These calculated values have been blurred a little, so none is exact

| Formula | Symmetry | System | Method | Remark | Result |
|---|---|---|---|---|---|
| HfZrO4 | Pc | Sc on Hf's site next to Si on Hf's site, an ordered alloy | approximate DFT-HSE06 | - | binding energy of the complex (neutral pair from neutral constituents, > 0 is attractive) 0.4 eV |
| alpha-quartz SiO$_2$ | P3$_2$21 | Mg$_{Si}$–Li$_{i}$ | approximate DFT-HSE06 | the host may rearrange around Mg_Si–Li_i(+2); the host may rearrange around Mg_Si(+1); a lower state of Mg_Si(+1) may be missing | binding energy of the complex ((Mg$_{Si}$-Li$_{i}$)$^{••}$ from Mg$_{Si}^{•}$ + Li$_{i}^{•}$, > 0 is attractive) -0.21 eV |
| tetragonal SrTiO3 | I4/mcm | Nb on Ti's site next to Sc on Ti's site | approximate DFT-HSE06 | sensitive to the host's soft mode; the perfect host can distort, which the reference lacks | binding energy of the complex ((Nb$_{Ti}$-Sc$_{Ti}$)$^{×}$ from Nb$_{Ti}^{•}$ + Sc$_{Ti}$′, > 0 is attractive) -0.36 eV |
| monoclinic HfO$_2$ | P2$_1$/c | C$_{O}$–Y$_{Hf}$ | approximate DFT-HSE06 | - | binding energy of the complex ((C$_{O}$-Y$_{Hf}$)′′′ from C$_{O}$′′ + Y$_{Hf}$′, > 0 is attractive) -0.94 eV |
| cubic diamond (C) | - | P$_{C}$–V$_{C}$ | approximate DFT-HSE06 | - | binding energy of the complex ((P$_{C}$-V$_{C}$)$^{×}$ from P$_{C}^{•}$ + V$_{C}$′, > 0 is attractive) 5.43 eV |
| monoclinic ZrO$_2$ | - | Cl$_{O}$–Ge$_{Zr}$ | approximate DFT-HSE06 | - | binding energy of the complex ((Cl$_{O}$-Ge$_{Zr}$)′ from Cl$_{O}^{•}$ + Ge$_{Zr}$′′, > 0 is attractive) 1.03 eV |
| diamond-cubic Ge | - | Sn$_{Ge}$–Sn$_{Ge}$ | approximate DFT-HSE06 | - | binding energy of the complex ((Sn$_{Ge}$-Sn$_{Ge}$)$^{×}$ from Sn$_{Ge}^{×}$ + Sn$_{Ge}^{×}$, > 0 is attractive) -0.5 eV |
| wurtzite GaN | - | F$_{N}$–Mg$_{Ga}$ | approximate DFT-HSE06 | - | binding energy of the complex ((F$_{N}$-Mg$_{Ga}$)′ from F$_{N}^{×}$ + Mg$_{Ga}$′, > 0 is attractive) 0.78 eV |
| wurtzite ZnO | P6$_3$mc | In$_{Zn}$–Si$_{Zn}$ | approximate DFT-HSE06 | - | binding energy of the complex ((In$_{Zn}$-Si$_{Zn}$)$^{•••}$ from In$_{Zn}^{•}$ + Si$_{Zn}^{••}$, > 0 is attractive) -1.18 eV |
| beta-Si$_3$N$_4$ | - | B$_{Si}$–P$_{Si}$ | approximate DFT-HSE06 | - | binding energy of the complex ((B$_{Si}$-P$_{Si}$)′′ from B$_{Si}$′ + P$_{Si}$′, > 0 is attractive) -0.61 eV |
| β-Ga2O3 | C2/m | Ca on Ga's site next to N on O's site | approximate DFT-HSE06 | - | binding energy of the complex (neutral pair from neutral constituents, > 0 is attractive) 0.75 eV |
| hexagonal La$_2$O$_3$ | P$\bar{3}$m1 | Hf$_{La}$–Sr$_{La}$ | approximate DFT-HSE06 | - | binding energy of the complex ((Hf$_{La}$-Sr$_{La}$)$^{•}$ from Hf$_{La}^{•}$ + Sr$_{La}^{×}$, > 0 is attractive) 0.31 eV |
| CuAu-I ordered InGaAs$_2$ | - | Sn$_{In}$–V$_{As}$, ordered alloy structure | approximate DFT-HSE06 | - | binding energy of the complex ((Sn$_{In}$-V$_{As}$)$^{••}$ from Sn$_{In}^{•}$ + V$_{As}^{•}$, > 0 is attractive) -0.12 eV |
| zircon-type HfSiO$_4$ | - | Si$_{Hf}$–V$_{O}$ | approximate DFT-HSE06 | - | binding energy of the complex ((Si$_{Hf}$-V$_{O}$)$^{×}$ from Si$_{Hf}^{×}$ + V$_{O}^{×}$, > 0 is attractive) 0.39 eV |
| zinc-blende InP | - | C$_{P}$–Mg$_{In}$ | approximate DFT-HSE06 | - | binding energy of the complex ((C$_{P}$-Mg$_{In}$)′′ from C$_{P}$′ + Mg$_{In}$′, > 0 is attractive) -0.18 eV |
| 3C-SiC | F-43m | vacancy of Si next to a vacancy of Si | approximate DFT-HSE06 | v_Si–v_Si(0) can rearrange into a lower defect; v_Si can rearrange into a lower defect | binding energy of the complex (Fermi level in the middle of the gap, > 0 is attractive) 0 eV |